{"compound": "In2Cr4La6BaS19", "space_group": "#26", "method": "ML-HSE06", "predicted E_gap [eV]": 1.82}
{"compound": "Mo2Mn4Eu6AcBa2O21", "space_group": "#63", "method": "ML-HSE06", "predicted E_gap [eV]": 0.00}
{"compound": "CuCo3S8", "space_group": "P4/mmm", "method": "ML-HSE06", "predicted E_gap [eV]": 0.00}
{"compound": "Pd2NiTe2", "space_group": "#11", "method": "ML-HSE06", "predicted E_gap [eV]": 0.00}
{"compound": "Ni4CoGeTe2", "space_group": "#166", "method": "ML-HSE06", "predicted E_gap [eV]": 0.00}
{"compound": "Fr4UAsPO10", "space_group": "P1", "method": "ML-G0W0 with spin-orbit coupling", "predicted E_gap [eV]": 5.19}
{"compound": "NiZnLa3Ca6Se9", "space_group": "#65", "method": "ML-HSE06", "predicted E_gap [eV]": 0.11}
{"compound": "SbOCl", "space_group": "P212121", "method": "ML-HSE06", "predicted E_gap [eV]": 4.16}